These calculated values have been blurred a little, so none is exact

## C (Fd-3m), substitutional boron dopant complexed with a substitutional boron dopant
approximate HSE results
pairing energy for B_C⁻¹ + B_C⁻¹ + 2 h⁺ -> (B_C–B_C)⁰ (positive means attraction): 2.29 eV

## monoclinic HfO2, substitutional magnesium impurity at the hafnium site complexed with a substitutional silicon impurity at the hafnium site
approximate HSE results
remark: the host may rearrange around Mg_Hf–Si_Hf(+1); a lower state of Mg_Hf–Si_Hf(+1) may be missing; the host may rearrange around Mg_Hf(+2)
pairing energy for Fermi level at the host's own trapped hole's level (positive means attraction): 0.47 eV

## diamond cubic Si (Fd-3m), As on Si's site next to N on Si's site
approximate HSE results
pairing energy for neutral defects (positive means attraction): 1.65 eV

## monoclinic ZrO2 (P21/c), C on O's site next to Y on Zr's site
approximate HSE results
pairing energy for C_O⁰ + Y_Zr⁻¹ -> (C_O–Y_Zr)⁻¹ (positive means attraction): -0.03 eV

## MgO (Fm-3m), substitutional nitrogen impurity at the oxygen site complexed with an oxygen vacancy
approximate HSE results
remark: N_O–v_O(+5) may not be converged
pairing energy for N_O⁺³ + V_O⁺² -> (N_O–V_O)⁺⁵ (positive means attraction): -1.28 eV

## 2H-WSe2, substitutional oxygen impurity at the selenium site complexed with a substitutional tantalum impurity at the tungsten site
approximate HSE results
pairing energy for neutral defects (positive means attraction): 0.22 eV

## ordered Hf0.5Zr0.5O2 (Pc), substitutional tantalum impurity at the hafnium site complexed with hydrogen at an interstitial site, atomically ordered alloy
approximate HSE results
remark: some electrons of Ta_Hf–H_i(-3) may be the host's own
pairing energy for Ta_Hf⁻² + H_i⁻¹ -> (Ta_Hf–H_i)⁻³ (positive means attraction): 0.81 eV

## InGaZnO4 (P2/m), substitutional aluminum impurity at the zinc site complexed with a substitutional nitrogen impurity at the oxygen site, atomically ordered alloy
approximate HSE results
pairing energy for neutral defects (positive means attraction): 1.54 eV